At the ML-HSE06 + SOC level, ZnxCd1−xSe (x = 0.1875)/Cd0.25Mg0.75S0.75Se0.25 (substrate: GaP0.25Sb0.75(110)) shows an estimated band gap of Cd0.25Mg0.75S0.75Se0.25 of 2.99 eV.

According to ML-r2SCAN, monoclinic Ni2PtY5 (No. 14) has a 12 component of the elastic stiffness tensor in Voigt notation of 53 GPa.